Rough figures, taken from calculations and perturbed at random.

Entry for the HfNBr/MoS2 vdW heterojunction: approximate r²SCAN+rVV10 with HSE06 band edges conduction band offset (top layer relative to the bottom layer) = about 0.52 eV.
Checked the approximate r²SCAN+rVV10 with HSE06 band edges conduction band offset (top layer relative to the bottom layer) for the GaTe/ZrSe3 vdW heterojunction and got 0.9 eV.
The approximate r²SCAN+rVV10 with HSE06 band edges number for the conduction band offset (top layer relative to the bottom layer) of the LaOBr/PtSe2 vdW heterojunction is about 1.8 eV.
In this work, the conduction band offset (top layer relative to the bottom layer) for the WTeSe/GaS vdW heterojunction at the approximate r²SCAN+rVV10 with HSE06 band edges level is about -0.5 eV.
If you need the conduction band offset (top layer relative to the bottom layer) for the WSi2N4/GeSe vdW heterojunction, approximate r²SCAN+rVV10 with HSE06 band edges gives 0.08 eV.
The approximate r²SCAN+rVV10 with HSE06 band edges data give the conduction band offset (top layer relative to the bottom layer) for the LaOBr/MoSe2 vdW heterojunction as 1.53 eV.
The approximate r²SCAN+rVV10 with HSE06 band edges number for the conduction band offset (top layer relative to the bottom layer) of the Cu2WS4/HfSe3 vdW heterojunction is 0.22 eV.
For the WSSe/PbI2 vdW heterojunction, the approximate r²SCAN+rVV10 with HSE06 band edges conduction band offset (top layer relative to the bottom layer) is 1.17 eV.
Based on approximate r²SCAN+rVV10 with HSE06 band edges, the conduction band offset (top layer relative to the bottom layer) for the SnS2/SbI3 vdW heterojunction is estimated at -0.86 eV.
